- monoclinic Al2Ge2Se7 (C2/m, #12): ML-estimated modulus of elasticity ~ 24 GPa

- tetragonal Eu0.5Ba0.5Co1.92As2 [I4/mmm, #139]: ML-estimated lattice constant a ~ 3.71 Å

- Co4SmB4: ML-estimated average volume per atom ~ 10.48 Å³

- TlKS2: ML-estimated band gap ~ 2.70 eV

- Ta0.4Fe0.6: ML-estimated polycrystalline shear modulus ~ 100 GPa

- FeBa2SbO6: ML-estimated band gap ~ 2.14 eV

- C2/m CsIn3S5: ML-estimated band gap ~ 2.55 eV

- rhombohedral GaKTe2 (R-3m, #166): ML-estimated band gap ~ 1.30 eV